Values estimated by a neural network for materials that may not exist (not first-principles results)

When non-crystalline S₀.₆₁As₀.₂₅Si₀.₁₄ is calculated with ML-r²SCAN+D3 (remark: a learned potential made the glass), the predicted electronic gap not counting tail states is 2.4 eV.

When amorphous Ge31S69 is calculated with ML-HSE06 (remark: a learned potential made the glass), the predicted electronic gap not counting tail states is 3.1 eV.

We ran ML-HSE06 on non-crystalline silicon strontium oxynitride (Sr/(Si+Sr) = 0.39, N/(N+O) = 0.25) (remark: a learned potential made the glass) and found that its predicted bandgap energy with band tails included is 4.2 eV.

We ran ML-HSE06 on non-crystalline Se₀.₆₉Sb₀.₁₈Te₀.₁₃ (remark: a learned potential made the glass) and found that its predicted electronic gap not counting tail states is 1.4 eV.

We ran ML-r2SCAN on non-crystalline Y₀.₄₁Al₀.₃₁La₀.₂₈O₁.₅ (remark: a learned potential made the glass) and found that its predicted bandgap energy with band tails included is 4.1 eV.

When non-crystalline Al₀.₇₁Ga₀.₂₉O₁.₅ is calculated with ML-r2SCAN (remark: a learned potential made the glass), the predicted bandgap energy with band tails included is 3.7 eV.

When non-crystalline S₀.₃₈Sb₀.₃₇As₀.₂₅ is calculated with ML-HSE06 (remark: a learned potential made the glass), the predicted electronic gap not counting tail states is 1.8 eV.

We ran ML-HSE06 on non-crystalline Al₀.₅₅Mg₀.₃₂Si₀.₁₃O₁.₄₁ (remark: a learned potential made the glass) and found that its predicted bandgap energy with band tails included is 5.0 eV.

We ran ML-r²SCAN+D3 on non-crystalline Se₀.₄₂Te₀.₃₉Si₀.₁₉ (remark: a learned potential made the glass) and found that its predicted electronic gap not counting tail states is 1.4 eV.

We ran ML-HSE06 on non-crystalline Si₀.₃₇Al₀.₃₆Sc₀.₂₇O₁.₆₉ (remark: a learned potential made the glass) and found that its predicted bandgap energy with band tails included is 5.6 eV.

We ran ML-HSE06 on non-crystalline silicon lanthanum oxynitride (La/(Si+La) = 0.08, N/(N+O) = 0.06) (remark: a learned potential made the glass) and found that its predicted bandgap energy with band tails included is 5.2 eV.

When non-crystalline silicon tantalum aluminum oxynitride (Ta/(Si+Ta+Al) = 0.26, Al/(Si+Ta+Al) = 0.21, N/(N+O) = 0.37) is calculated with ML-r2SCAN (remark: a learned potential made the glass), the predicted bandgap energy with band tails included is 2.5 eV.